Estimates for ideal, clean interfaces

- Fm-3m Ir(100) on I-42d CuGaTe2(103): ML-predicted r2SCAN+rVV10 (remark: this method failed a lab check: work of separation) ideal work of separation (W_sep) 2.95 J/m²
- Ru₅Si₃ (010) [Pbam]/Pd (100) [Fm-3m]: ML-predicted r2SCAN+rVV10 ideal work of separation (W_sep) 4.06 J/m²
- Cmcm ScGe2(010) on Pnma TiB(001): ML-predicted r2SCAN+rVV10 ideal work of separation (W_sep) 3.49 J/m²
- Fe (100) [Im-3m]/AlInAs₂ (112) [P-4m2] [zincblende (110)]: ML-predicted r2SCAN+rVV10 (remark: this method failed a lab check: work of separation) ideal work of separation (W_sep) 2.39 J/m²
- VTc (100) [Pm-3m]/MgBe₂N₂ (0001) [P-3m1]: ML-predicted r2SCAN+rVV10 (remark: this method failed a lab check: work of separation) ideal work of separation (W_sep) 2.01 J/m²
- FeAl₃Si₂ (100) [Pbcn]/CrO₂ (110) [P4₂/mnm]: ML-predicted r2SCAN+rVV10 ideal work of separation (W_sep) 2.29 J/m²
- CoGa (111) [Pm-3m]/RuO₂ (101) [P4₂/mnm]: ML-predicted r2SCAN+rVV10 ideal work of separation (W_sep) 2.82 J/m²
- Co₂FeAl (110) [Fm-3m]/LaB₆ (111) [Pm-3m]: ML-predicted r2SCAN+rVV10 ideal work of separation (W_sep) 2.58 J/m²
- TiGe₂ (010) [Fddd]/AlAsO₄ (0001) [P3₁21]: ML-predicted r2SCAN+rVV10 (remark: this method failed a lab check: work of separation) ideal work of separation (W_sep) 1.09 J/m²
- P63/mmc NbSe2(0001) on P4/mmm K2PtCl4(001): ML-predicted r2SCAN+rVV10 (remark: this method failed a lab check: work of separation) ideal work of separation (W_sep) 0.19 J/m²
- Cu (111) [Fm-3m]/IrSi (011) [Pnma]: ML-predicted r2SCAN+rVV10 ideal work of separation (W_sep) 3.17 J/m²
- Pnma PrScO3(001) on P4/nmm LaCuOS(102): ML-predicted r2SCAN+rVV10 ideal work of separation (W_sep) 1.19 J/m²
- Ba₂ZnN₂ (101) [I4/mmm]/HfSiO₄ (100) [I4₁/amd]: ML-predicted r2SCAN+rVV10 ideal work of separation (W_sep) 0.52 J/m²
- SrSe (100) [Fm-3m]/KI (100) [Fm-3m]: ML-predicted r2SCAN+rVV10 ideal work of separation (W_sep) 0.23 J/m²
- Rh (110) [Fm-3m]/BaMoO₄ (001) [I4₁/a]: ML-predicted r2SCAN+rVV10 (remark: this method failed a lab check: work of separation) ideal work of separation (W_sep) 1.17 J/m²
- TlF₃ (010) [Pnma]/GeS (100) [Pnma]: ML-predicted r2SCAN+rVV10 ideal work of separation (W_sep) 0.6 J/m²
- I4/mmm MoSi2(110) on Pm-3m ZrRu(100): ML-predicted r2SCAN+rVV10 ideal work of separation (W_sep) 4.64 J/m²
- Fm-3m VN(100) on Pnma SrNbO3(010): ML-predicted r2SCAN+rVV10 ideal work of separation (W_sep) 2.62 J/m²
- LuIr₂ (100) [Fd-3m]/Y₂Ti₂O₇ (100) [Fd-3m]: ML-predicted r2SCAN+rVV10 (remark: this method failed a lab check: work of separation) ideal work of separation (W_sep) 2.59 J/m²
- Ir(001) on NbN(001) (rock salt structure): ML-predicted r2SCAN+rVV10 (remark: this method has passed no lab check, and failed one on pairs that react) separation work 4.18 J/m²
- film of Mo (110) on C (0001) (graphite type): ML-predicted r2SCAN+rVV10 (remark: this method failed its lab check) separation work 0.91 J/m²
- YPt₃ (111) [Pm-3m]/LaOF (001) [P4/nmm]: ML-predicted r2SCAN+rVV10 (remark: this method failed a lab check: work of separation) ideal work of separation (W_sep) 1.12 J/m²
- film of CuZn (110) on thortveitite-type Y₂Si₂O₇ (110): ML-predicted r2SCAN+rVV10 (remark: this method failed a lab check: a work of adhesion's change between two substrates) separation work 0.85 J/m²
- PtIn₂ (111) [Fm-3m]/Cu₂SnS₃ (010) [Cc]: ML-predicted r2SCAN+rVV10 (remark: this method failed a lab check: work of separation) ideal work of separation (W_sep) 1.15 J/m²